# Approximate values from a learned model

A (110) slab of B6 Nd3 Ru8 in Fmmm was studied in ML-r2SCAN, where its surface energy per unit area equals 2.07 J m-2. Within ML-r2SCAN+rVV10, B1 O9 Pt1 S1 V1 in C2/c is found to have a conduction-band effective mass of 3.5 m_e.